Q: What does ML-r2SCAN meta-GGA give for TiAl3Fe9Co12Ni (space group Cm)?
A: The ρ_calc is 7.8 g/cm3.

Q: What does ML-r2SCAN meta-GGA give for SrSnZn3 (space group F-43m)?
A: The imaginary part of the dielectric constant due to interband transitions at 1.25 eV is 44.

Q: What does ML-r2SCAN + spin-orbit coupling give for Lu2PoO2 (space group I4/mmm)?
A: The energy separation of the spin-split valence bands is 0.0 meV.

Task: estimate the ML-r2SCAN + spin-orbit coupling result for InGaW2O8 (space group P-3m1).
Answer: energy separation of the spin-split valence bands 0.0 meV

Task: estimate the ML-r2SCAN shifted to the HSE06 gap result for CsRbZnH4 (space group Cmcm).
Answer: long-wavelength Δn 0.009

Task: estimate the ML-r2SCAN meta-GGA result for the Ca-Y compound Ca2Y (space group Cmcm).
Answer: θD 233 K

Task: estimate the ML-r2SCAN meta-GGA result for MnCr3Ga5P4Au (space group I4/mmm).
Answer: DOS at the Fermi level 0.32 per eV per atom

Q: What does ML-r2SCAN meta-GGA give for a (10-11)-oriented chromic anhydride surface (space group R-3c) (from the bulk band edges)?
A: The EA is 7.2 eV.

Task: estimate the ML-r2SCAN meta-GGA result for the Hf-Co-Rh-Au compound HfCo2Rh12Au7 (space group I4/mmm).
Answer: reflectance at a wavelength of 550 nm 67 %

Task: estimate the ML-r2SCAN + spin-orbit coupling result for Ni3Mg(IrO3)(PO4) (space group Pca21).
Answer: conduction-band spin splitting 0 meV

Task: estimate the ML-r2SCAN+rVV10 result for La4SbAsS2 (space group P-6).
Answer: absorption cross section per particle volume (C_abs/V) for a small sphere immersed in water, 700 to 1350 nm 16 μm²/μm³

Task: estimate the ML-HSE06+D3 result for silver gallium ditelluride (space group I-42d).
Answer: average sound velocity 1.9 km/s

Q: What does ML-r2SCAN meta-GGA give for Ni9Sn2S2 (space group I-4m2)?
A: The imaginary part of the dielectric constant due to interband transitions at 1.5 eV is 33.

Q: What does ML-r2SCAN meta-GGA give for the Pd-Al-In compound Pd5AlIn (space group P4/mmm)?
A: The imaginary part of the dielectric constant due to interband transitions at 1.5 eV is 24.

Q: What does ML-r2SCAN+U give for Ta2UO5 (tantalum uranium oxide) (space group Cmcm)?
A: The E(lowest non-FM order) − E(FM) is -5 meV per magnetic atom.

Task: estimate the ML-r2SCAN meta-GGA result for HfTaSnC (hafnium tantalum tin carbide) (space group P-3m1).
Answer: imaginary part of the dielectric constant due to interband transitions at 3 eV 15